Estimates, from a fitted model

compound | ML-estimated formation enthalpy [eV/atom]
Ba₂Li₃B₆O₁₂F: -2.9
Br₄PdRb₂: -1.4
SI: 0.05
barium magnesium bromide BaMg₃Br₈: -2.0
rhenium ditelluride: -0.13
lanthanum aluminum nitride La₀.₉₅Al₀.₀₅N: -1.6
K₃Li(MoO₄)₂: -2.2
intermetallic NbAl₀.₇₅Cu₁.₂₅: -0.26